Surrogate-model predictions

According to ML-r²SCAN+rVV10, tetragonal CaMoO4(001) on a tetragonal SrMoO4(001) substrate has an interfacial work of separation of 1.4 J/m2. At the ML-r²SCAN+rVV10 level, cubic NiSi2(110) on an orthorhombic ZrGe2(021) substrate shows an interfacial work of separation of 1.9 J/m2. According to ML-r²SCAN+rVV10, cubic YNi2(111) on a rhombohedral SnSb2Te4(0001) substrate (remark: this method failed a lab check: work of separation) has an interfacial work of separation of 2 J/m2. At the ML-r²SCAN+rVV10 level, cubic ThRh3(111) on a cubic Cu(111) substrate shows an interfacial work of separation of 3.3 J/m2. According to ML-r²SCAN+rVV10, cubic SrMg(100) on a trigonal ZrTe2(0001) substrate has an interfacial work of separation of 1.4 J/m2. At the ML-r²SCAN+rVV10 level, cubic HfRu(110) on a hexagonal VP(10-10) substrate shows an interfacial work of separation of 3.5 J/m2. At the ML-r²SCAN+rVV10 level, trigonal TiTe2(0001) on a tetragonal CaZnF4(112) substrate (remark: this method failed a lab check: work of separation) shows an interfacial work of separation of 0.3 J/m2. At the ML-r²SCAN+rVV10 level, cubic NdTe(100) on a cubic ScB12(111) substrate shows an interfacial work of separation of 2.3 J/m2. According to ML-r²SCAN+rVV10, rhombohedral HgIn(01-12) on a cubic AlSb(110) substrate (remark: this method failed a lab check: work of separation) has an interfacial work of separation of 0.8 J/m2. According to ML-r²SCAN+rVV10, cubic V3Ge(111) on a tetragonal ZrH2(101) substrate has an interfacial work of separation of 3.1 J/m2. According to ML-r²SCAN+rVV10, tetragonal NbGa3(101) on a cubic KBr(100) substrate (remark: this method failed a lab check: work of separation) has an interfacial work of separation of 0.4 J/m2. According to ML-r²SCAN+rVV10, trigonal Ta2N(11-2-1) on a cubic PaAs(100) substrate has an interfacial work of separation of 2.7 J/m2. At the ML-r²SCAN+rVV10 level, P42/mnm Ti2N(110) on I-42m Cu2CdSnTe4(101) (remark: this method failed a lab check: work of separation) shows an interfacial work of separation of 3.3 J/m2. At the ML-r²SCAN+rVV10 level, P6/mmm VB2(10-11) on Pa-3 CuS2(110) shows an interfacial work of separation of 1.8 J/m2. According to ML-r²SCAN+rVV10, cubic Ni(100) on a rhombohedral InF3(0001) substrate (remark: this method failed a lab check: work of separation) has an interfacial work of separation of 1 J/m2. According to ML-r²SCAN+rVV10, orthorhombic CaTi2O4(010) on an orthorhombic ZnCl2(110) substrate (remark: this method failed a lab check: work of separation) has an interfacial work of separation of 1.4 J/m2. According to ML-r²SCAN+rVV10, a film of Al3Sc(111) on orthorhombic perovskite-structured LaGaO3(010) (remark: this method failed a lab check: a work of adhesion's change between two substrates) has an interfacial work of separation of 2.6 J/m2. According to ML-r²SCAN+rVV10, hexagonal LiPd(10-10) on a tetragonal ZnGeAs2(101) substrate (remark: this method failed a lab check: work of separation) has an interfacial work of separation of 1.8 J/m2. At the ML-r²SCAN+rVV10 level, cubic Mo3Ga(111) on a tetragonal TbVO4(100) substrate (remark: this method failed a lab check: work of separation) shows an interfacial work of separation of 1.9 J/m2. At the ML-r²SCAN+rVV10 level, cubic LuMg(110) on a tetragonal MoO2(100) substrate shows an interfacial work of separation of 3.1 J/m2. At the ML-r²SCAN+rVV10 level, a film of Pd(001) on MnP-structured NiGe(011) (remark: this method has passed no lab check, and failed one on pairs that react) shows an interfacial work of separation of 3.5 J/m2. At the ML-r²SCAN+rVV10 level, cubic ZnTe(111)B on a cubic CdSe(111)A substrate shows an interfacial work of separation of 1.5 J/m2. At the ML-r²SCAN+rVV10 level, monoclinic Pt3Si(110) on an orthorhombic ZrSi(001) substrate shows an interfacial work of separation of 3.8 J/m2. At the ML-r²SCAN+rVV10 level, a film of Cu3Au(111) on Mo-terminated cubic perovskite-structured SrMoO3(001) (remark: this method has passed no lab check, and failed one on pairs that react) shows an interfacial work of separation of 1.6 J/m2.